Estimates from a network trained on simulations for known or invented materials (not simulated directly).

Within ML-r²SCAN+rVV10, CaSeF (space group C2/m) (at 300 K) is found to have a lattice thermal conductivity without isotope scattering of 3.8 W/(m·K).
ordered Cd0.5Zn0.5Se (space group Fmmm) (at 300 K) was studied in ML-r²SCAN+rVV10, where its lattice thermal conductivity without isotope scattering equals 2.08 W/(m·K).
Within ML-r2SCAN, Be2SO2 (space group Cm) (at 300 K) is found to have a lattice thermal conductivity without isotope scattering of 56 W/(m·K).
PbGe2O6 (space group P42/mnm) (temperature: 300) was studied in ML-r2SCAN, where its r2SCAN-BTE orientationally averaged lattice thermal conductivity at 300 K in the isotopically pure limit equals 11.9 W/(m·K).